Approximate values: calculated results with some random noise added.

In approximate r2SCAN, the metastable charge-state transition level (+/0) referenced to the VBM associated with Hf on In's site next to a vacancy of In in bixbyite In2O3 (Ia-3) (remark: the host may rearrange around Hf_In–v_In(+1)) is about 1.2 eV.
The short answer is that the approximate r2SCAN metastable charge-state transition level (0/-) referenced to the VBM for fluorine incorporated on the oxygen sublattice neighboring fluorine incorporated on the oxygen sublattice in zircon-type HfSiO₄ (remark: F_O–F_O(0) has rearranged away from the named sites; the host may rearrange around F_O–F_O(0)) is about 5.25 eV.
The metastable charge-state transition level (2+/+) referenced to the VBM for nitrogen incorporated on the oxygen sublattice neighboring tin incorporated on the indium sublattice in InGaZnO₄ (P2/m, ordered alloy), according to approximate HSE06, is 0.79 eV.
For a system consisting of germanium incorporated on the zirconium sublattice neighboring a zirconium-site vacancy in monoclinic ZrO₂ (P2₁/c) (remark: Ge_Zr–v_Zr(-4) may not be converged), the approximate r2SCAN metastable charge-state transition level (4-/5-) referenced to the VBM is 4.15 eV.
Result for calcium incorporated on the zirconium sublattice neighboring gallium incorporated on the zirconium sublattice in m-ZrO₂ (remark: the host may rearrange around Ca_Zr–Ga_Zr(-1)), approximate r2SCAN level, metastable charge-state transition level (-/2-) referenced to the VBM: 0.53 eV.
Entry for strontium incorporated on the hafnium sublattice neighboring titanium incorporated on the hafnium sublattice in ferroelectric orthorhombic HfO₂: approximate r2SCAN metastable charge-state transition level (-/2-) referenced to the VBM = 0.76 eV.
Here the metastable charge-state transition level (6-/7-) referenced to the VBM for W on Hf's site next to a vacancy of Hf in HfZrO4 (Pc, an ordered alloy) (remark: some electrons of W_Hf–v_Hf(-7) may be the host's own; W_Hf–v_Hf(-7) may not be converged; W_Hf–v_Hf can rearrange into a lower defect; a level of W_Hf–v_Hf may be missing) is given by approximate HSE06 as about 5.5 eV.
The value we adopt for the approximate r2SCAN metastable charge-state transition level (3+/2+) referenced to the VBM of carbon incorporated on the oxygen sublattice neighboring interstitial lithium in monoclinic HfO₂ is about 1.93 eV.
In the case of magnesium incorporated on the hafnium sublattice neighboring an oxygen-site vacancy in o-HfO₂ (Pca2₁), the metastable charge-state transition level (2-/3-) referenced to the VBM from approximate r2SCAN is 5.3 eV.
